Values estimated by a neural network for known or invented materials.

- amorphous Ta93Co7 oxide: ML-r2SCAN+rVV10 (remark: a learned potential made the glass) volumetric mass density 7.5 g/cm^3
- gallium potassium oxide glass (K/(Ga+K) = 0.05): ML-r2SCAN+rVV10 (remark: a learned potential made the glass) volumetric mass density 5.1 g/cm^3
- Si-Zr-Al-O-N glass (cation ratio Si:Zr:Al = 51:35:14, N/(N+O) = 0.09): ML-r2SCAN+rVV10 (remark: a learned potential made the glass) volumetric mass density 3.5 g/cm^3
- amorphous Ca54La25Sr12Si9 oxide: ML-r2SCAN+rVV10 (remark: a learned potential made the glass) volumetric mass density 4.1 g/cm^3
- B-Pb-O-N glass (cation ratio B:Pb = 53:47, N/(N+O) = 0.45): ML-r2SCAN+rVV10 (remark: a learned potential made the glass) volumetric mass density 6.0 g/cm^3
- TaZrSiOx glass (Ta:Zr:Si = 75:17:8): ML-r2SCAN+rVV10 (remark: a learned potential made the glass) volumetric mass density 6.8 g/cm^3
- amorphous Co84Zr9Fe7: ML-r²SCAN (remark: a learned potential made the glass) volumetric mass density 8.5 g/cm^3
- Ge–Sb–Se glass (58 at.% Ge, 12 at.% Sb and 30 at.% Se): ML-r2SCAN+rVV10 (remark: a learned potential made the glass) volumetric mass density 5.1 g/cm^3
- amorphous Si74Al26 oxynitride with 89% N: ML-r2SCAN+rVV10 (remark: a learned potential made the glass) volumetric mass density 3.0 g/cm^3
- Si-B-K-Al-O-N glass (cation ratio Si:B:K:Al = 52:36:10:2, N/(N+O) = 0.16): ML-r2SCAN+rVV10 (remark: a learned potential made the glass) volumetric mass density 2.2 g/cm^3
- AlHfSiOx glass (Al:Hf:Si = 69:16:15): ML-r2SCAN+rVV10 (remark: a learned potential made the glass) volumetric mass density 4.3 g/cm^3
- In–Si glass (38 at.% In and 62 at.% Si): ML-r²SCAN (remark: a learned potential made the glass) volumetric mass density 5.0 g/cm^3
- In-Zn-Sn-O glass (cation ratio In:Zn:Sn = 61:27:12): ML-r2SCAN+rVV10 (remark: a learned potential made the glass) volumetric mass density 6.6 g/cm^3
- Ta–Si–Te glass (6 at.% Ta, 63 at.% Si and 31 at.% Te): ML-r2SCAN+rVV10 (remark: a learned potential made the glass) volumetric mass density 4.1 g/cm^3
- amorphous Si69Ga31 oxide: ML-r2SCAN+rVV10 (remark: a learned potential made the glass) volumetric mass density 2.8 g/cm^3
- Sb–Te–S glass (4 at.% Sb, 85 at.% Te and 11 at.% S): ML-r2SCAN+rVV10 (remark: a learned potential made the glass) volumetric mass density 5.5 g/cm^3
- TiHfLaOx glass (Ti:Hf:La = 44:39:17): ML-r2SCAN+rVV10 (remark: a learned potential made the glass) volumetric mass density 6.6 g/cm^3
- glassy Co–Cr–Zr (58 at.% Co, 27 at.% Cr and 15 at.% Zr): ML-r²SCAN (remark: a learned potential made the glass) volumetric mass density 7.8 g/cm^3
- amorphous Ta74B20C6: ML-r²SCAN (remark: a learned potential made the glass) volumetric mass density 15.0 g/cm^3
- amorphous Ta88Si12 oxynitride with 5% N: ML-r2SCAN+rVV10 (remark: a learned potential made the glass) volumetric mass density 7.0 g/cm^3
- amorphous Zr48B30Cu12Ti10: ML-r²SCAN (remark: a learned potential made the glass) volumetric mass density 6.2 g/cm^3
- Ge–Te–Se glass (49 at.% Ge, 38 at.% Te and 13 at.% Se): ML-r2SCAN+rVV10 (remark: a learned potential made the glass) volumetric mass density 5.4 g/cm^3
- HfZrAlTiOx glass (Hf:Zr:Al:Ti = 37:35:15:13): ML-r2SCAN+rVV10 (remark: a learned potential made the glass) volumetric mass density 6.6 g/cm^3
- titanium hafnium oxide glass (Ti0.57Hf0.43O2): ML-r2SCAN+rVV10 (remark: a learned potential made the glass) volumetric mass density 6.5 g/cm^3